{"compound": "Sr3SnSe4", "space_group": "P4/mmm", "method": "ML-r²SCAN+rVV10", "effective mass (holes) [m_e]": 0.139}
{"compound": "scandium chromite (ScCrO3)", "space_group": "Pnma", "method": "ML-HSE06, on the structure from r²SCAN", "HSE06 electronic dielectric constant": 4.92}
{"compound": "V2Fe3Al", "space_group": "Cmmm", "method": "ML-r2SCAN meta-GGA", "room-temperature resistivity [μΩ cm]": 32.5}
{"compound": "K3TcS2(CCl)4", "space_group": "P-1", "method": "ML-r2SCAN meta-GGA", "bulk elastic modulus [GPa]": 16.1}
{"compound": "Sr2MgGa2P4", "space_group": "C2/m", "system": "P vacancy, in the growth that favours it most", "method": "ML-r²SCAN with HSE06 band edges", "remark": "further charges may be stable", "energy of defect formation with the Fermi level at the gap centre [eV]": 0.88}
{"compound": "Sn3PS6", "space_group": "P21/m", "method": "ML-r²SCAN+rVV10", "Drude plasma frequency [eV]": 1.44}
{"compound": "AgIn5Se4S4", "space_group": "P2221", "method": "ML-r2SCAN meta-GGA", "electronic contribution to the dielectric constant from r2SCAN": 6.62}
{"compound": "Rh2P on 3C-SiC(001)", "method": "ML-r²SCAN with HSE06 band edges", "remark": "this method failed a lab check", "n-type SBH [eV]": 0.62}
{"compound": "cubic Na2S(111)/tetragonal AlInP2(112) [zincblende (110)] heterojunction", "method": "ML-r²SCAN+rVV10 with HSE06 band edges", "valence-band edge of Na2S above that of AlInP2 [eV]": -0.66}
{"compound": "junction between CdTe and Hg0.5Zn0.25Mg0.25Te, (110) orientation, at the in-plane lattice constant of Zn0.4375Cd0.5625Te", "method": "ML-HSE06 with spin–orbit coupling", "remark": "this method failed a lab check", "valence-band edge of CdTe above that of Hg0.5Zn0.25Mg0.25Te [eV]": -0.02}
{"compound": "Sr4Mn2Si6H6O15", "space_group": "Pmm2", "system": "N on O's site", "method": "ML-DD-RSH-CAM", "remark": "further charges may be stable", "(-/0) acceptor level above the valence band [eV]": 3.09}
{"compound": "HfO2-TiO2-ZrO2-La2O3 glass (23 mol% TiO2, 20.9 mol% ZrO2 and 4.7 mol% La2O3, balance HfO2)", "method": "ML-r²SCAN with HSE06's shift", "remark": "a learned potential made the glass; this method failed a lab check", "estimated Eg (Tauc) [eV]": 4.42}